# Predictions of a model fitted to DFT for known or invented materials (not first-principles results)

At the ML-HSE06 + spin-orbit coupling level, GaAs0.625Sb0.375/Ge on GaAs(110) shows a predicted second layer's gap of 0.69 eV.

According to ML-HSE06 + spin-orbit coupling, Al<sub>0.6875</sub>Ga<sub>0.3125</sub>P<sub>0.375</sub>Sb<sub>0.625</sub>/In<sub>0.25</sub>Al<sub>0.75</sub>As<sub>0.875</sub>Sb<sub>0.125</sub>, strained to InP (001) has a predicted second layer's gap of 1.66 eV.